ML-r²SCAN gives a neutral Fe vacancy in FeHfTe2 (space group P3m1) (Fe-rich) a ΔE$_{f}$ of 0.10 eV.
ML-r2SCAN+rVV10 gives monolayer arsenene on Ta(111) an unrelaxed separation energy per unit area of 5.83 J m-2.
ML-r²SCAN predicts that BaCaMnF6 (space group Aea2) has a static relative permittivity of 10.4.
ML-r²SCAN gives AgHf$_{2}$TeO$_{8}$ (space group C2/m) an E$_{f}$ of -2.20 eV atom⁻¹.
ML-r2SCAN+rVV10 predicts that amorphous Si$_{0.65}$B$_{0.24}$La$_{0.11}$O$_{1.153}$N$_{0.448}$ (remark: a learned potential made the glass) has a mass per unit volume of 2.94 g cm⁻³.
ML-HSE06 + SOC predicts that CdS/In$_{0.5625}$Ga$_{0.4375}$As$_{0.125}$Sb$_{0.875}$ on a (001) InAs substrate (remark: this method failed a lab check) has a valence-band edge of the first layer above that of the second layer of -1.88 eV.
ML-r²SCAN predicts that amorphous 60.2SiO$_{2}$-20.5Ga$_{2}$O$_{3}$-19.3TiO$_{2}$ (mol%) (remark: a learned potential made the glass) has a static k value of 6.99.
ML-BEEF-vdW, on RPBE's structures gives the (0001) face of Ta3AuN2 (space group R-3m, No. 166) an adsorption energy ΔE$_{ads}$ of CO calculated with the BEEF-vdW functional of -0.56 eV.
ML-r2SCAN+rVV10 with HSE06 band edges gives a P6$_{3}$/mmc TaS$_{2}$(0001) contact to P4/nmm SrHCl(001) (remark: this method failed a lab check) a φ$_{Bn}$ of 4.10 eV.
ML-r2SCAN+rVV10 gives amorphous 64.2ZnO-30.5GeO$_{2}$-5.3Al$_{2}$O$_{3}$ (mol%) (remark: a learned potential made the glass) a mass per unit volume of 4.91 g cm⁻³.
ML-r²SCAN predicts that the ZrO$_{2}$–crystalline MoAlN$_{2}$ interface (remark: a learned potential made the glass; this method failed a lab check) has an effective work function of 3.65 eV.
ML-r2SCAN+rVV10 predicts that single-layer phosphorene supported on Ni(111) has an unrelaxed separation energy per unit area of 3.15 J m-2.
ML-r2SCAN+rVV10 with HSE06 band edges predicts that Fm$\bar{3}$m Mg$_{2}$Sn(111) on P2$_{1}$/c As$_{2}$S$_{3}$(010) has a valence-band edge of the film above that of the substrate of 2.20 eV.
ML-r2SCAN+rVV10 with HSE06 band edges predicts that Mo(110) on a Sn-ended CaSnO$_{3}$(010) (orthorhombic perovskite type) substrate has a φ$_{Bn}$ of 0.72 eV.
ML-HSE06 + SOC gives Al$_{0.1875}$Ga$_{0.8125}$P/GaAs$_{0.125}$P$_{0.625}$Sb$_{0.25}$ on a (110) Ge substrate (remark: this method failed a lab check) a valence-band edge of the first layer above that of the second layer of -0.53 eV.
ML-r²SCAN gives MgAu$_{3}$Zr$_{5}$ intermetallic (space group Pnma) an estimated VBM–CBM gap of 0.00 eV.
ML-r²SCAN gives Ba2GaMg2TaO8 (space group P1) (remark: without LO-TO splitting) a highest optical phonon frequency at Γ of 818 cm⁻¹.
ML-HSE06 predicts that CsKZnCl$_{4}$ (cesium potassium zinc chloride) (space group P2$_{1}$/m) has an estimated VBM–CBM gap of 6.05 eV.
ML-r²SCAN gives Ba$_{2}$PtZn intermetallic (space group R3m) an unscreened plasma frequency of 2.67 eV.
ML-r²SCAN gives the GaN(000$\bar{1}$)/Lu interface an interface energy of -3.98 J m-2.
ML-r²SCAN gives the (10$\bar{1}$) surface plane of Ac$_{3}$PtO$_{6}$ (actinium platinum oxide) (space group P2/m) an ionization energy of 3.89 eV.
ML-r²SCAN gives the HfO$_{2}$–N$_{3}$Mo interface (remark: a learned potential made the glass) an unrelaxed interfacial separation energy per unit area of 1.90 J m-2.
ML-r²SCAN gives the (100) surface plane of Ti$_{2}$Ta$_{2}$C$_{3}$ (titanium tantalum carbide) (space group C2/m) a surface energy γ of 3.18 J m-2.
ML-r²SCAN gives the ZrO$_{2}$–crystalline CrN interface (remark: a learned potential made the glass) an unrelaxed interfacial separation energy per unit area of 2.17 J m-2.